# Output of a DFT surrogate for known or invented materials (not calculations)

Calculations on CaMn₂N₂ (space group No. 140) with ML-DFT (r2SCAN) yield a permittivity at 633 nm (ε1) of 3.9.
With ML-DFT (r2SCAN), we obtain for Mg₃Zn₄Pd₃Pt₃ (space group No. 216) a permittivity at 633 nm (ε1) of -10.8.